| Crystal | Symmetry | Functional | Static dielectric constant |
|---|---|---|---|
| C2H6KN4O4V | Fdd2 | ML-r2SCAN and r2SCAN+rVV10 | 5.30 |